{"formula": "MgBi6Ca5", "sg": "Immm", "xc": "ML-r²SCAN", "cohesive energy [eV/atom]": 2.9}
{"formula": "Ir6PdCo", "sg": "P4/mmm", "xc": "ML-r²SCAN", "cohesive energy [eV/atom]": 6.3}
{"formula": "Si3InN5", "sg": "Cmc21", "xc": "ML-r²SCAN", "cohesive energy [eV/atom]": 5.4}
{"formula": "V12H8Br2O", "sg": "Ccc2", "xc": "ML-r²SCAN+rVV10", "cohesive energy [eV/atom]": 4.2}
{"formula": "Sr2In2Sn", "sg": "C2/m", "xc": "ML-r²SCAN", "cohesive energy [eV/atom]": 2.9}
{"formula": "ordered LiCaSb0.5As0.5", "sg": "Pmc21", "xc": "ML-r²SCAN+rVV10", "cohesive energy [eV/atom]": 3.4}
{"formula": "Ti2Au5P2", "sg": "I4/mmm", "xc": "ML-r²SCAN+rVV10", "cohesive energy [eV/atom]": 4.4}
{"formula": "La5In2Ge2", "sg": "Cmce", "xc": "ML-r²SCAN", "cohesive energy [eV/atom]": 4.3}
{"formula": "Sr3Ga2P4", "sg": "Pnnm", "xc": "ML-r²SCAN", "cohesive energy [eV/atom]": 3.8}
{"formula": "Sn2O3(TeO3)", "sg": "P1", "xc": "ML-r²SCAN+rVV10", "cohesive energy [eV/atom]": 4.5}
{"formula": "RbPaO3", "sg": "P63/mmc", "xc": "ML-r²SCAN", "cohesive energy [eV/atom]": 6.4}
{"formula": "TaNbNi4Te4", "sg": "Pmn21", "xc": "ML-r²SCAN", "cohesive energy [eV/atom]": 4.6}
{"formula": "Cs5Si3", "sg": "P63/mcm", "xc": "ML-r²SCAN", "cohesive energy [eV/atom]": 2.3}
{"formula": "SrLaSi3C", "sg": "P63/mmc", "xc": "ML-r²SCAN", "cohesive energy [eV/atom]": 5.0}
{"formula": "Sr4ScS5", "sg": "I4/m", "xc": "ML-r²SCAN+rVV10", "cohesive energy [eV/atom]": 5.1}
{"formula": "Al3N", "sg": "R-3m", "xc": "ML-r²SCAN+rVV10", "cohesive energy [eV/atom]": 4.6}
{"formula": "Mn4B3Pd", "sg": "P-1", "xc": "ML-r²SCAN", "cohesive energy [eV/atom]": 4.8}
{"formula": "LaSc4SbSe12", "sg": "C2/m", "xc": "ML-r²SCAN+rVV10", "cohesive energy [eV/atom]": 4.6}
{"formula": "YMgInGa", "sg": "Pmmm", "xc": "ML-r²SCAN", "cohesive energy [eV/atom]": 3.3}
{"formula": "Cu3O2S2", "sg": "R-3m", "xc": "ML-r²SCAN+rVV10", "cohesive energy [eV/atom]": 3.9}
{"formula": "La5KTe4", "sg": "I4/m", "xc": "ML-r²SCAN", "cohesive energy [eV/atom]": 4.5}
{"formula": "WAl2Zn", "sg": "P4/mmm", "xc": "ML-r²SCAN", "cohesive energy [eV/atom]": 4.2}
{"formula": "K2ZrSe3", "sg": "C2/m", "xc": "ML-r²SCAN+rVV10", "cohesive energy [eV/atom]": 4.3}
{"formula": "Sc4Ir2RhGa", "sg": "R-3m", "xc": "ML-r²SCAN", "cohesive energy [eV/atom]": 5.8}
{"formula": "Cs4Rb4Sr3Pd2Br26", "sg": "C2", "xc": "ML-r²SCAN+rVV10", "cohesive energy [eV/atom]": 3.0}
{"formula": "La6BiO12", "sg": "R-3", "xc": "ML-r²SCAN", "cohesive energy [eV/atom]": 6.3}
{"formula": "MoMg12In3", "sg": "P4/mmm", "xc": "ML-r²SCAN", "cohesive energy [eV/atom]": 2.1}
{"formula": "MnFe4RhSi2", "sg": "P-4m2", "xc": "ML-r²SCAN", "cohesive energy [eV/atom]": 4.8}
{"formula": "Ba3MnAg2TeS27", "sg": "Cm", "xc": "ML-r²SCAN", "cohesive energy [eV/atom]": 3.4}
{"formula": "Mn2CoGaN", "sg": "Im-3", "xc": "ML-r²SCAN", "cohesive energy [eV/atom]": 4.1}
{"formula": "La4MnSn", "sg": "F-43m", "xc": "ML-r²SCAN+rVV10", "cohesive energy [eV/atom]": 4.2}
{"formula": "Ba2Ta7TiZn14Cd2Ge14", "sg": "P4/nmm", "xc": "ML-r²SCAN", "cohesive energy [eV/atom]": 3.7}